At the ML-r2SCAN with HSE06 band edges level, a V_Te center in SnSb2Te3 [P3m1] (at the chemical potential limit most favorable to the defect) (remark: further charges may be stable) shows a formation energy with Fermi level in mid gap of 1.40 eV.
According to ML-r2SCAN with HSE06 band edges, a V_Te center in AuNa3Te2 [R-3c] (at the chemical potential limit most favorable to the defect) (remark: further charges may be stable) has a formation energy with Fermi level in mid gap of 1.91 eV.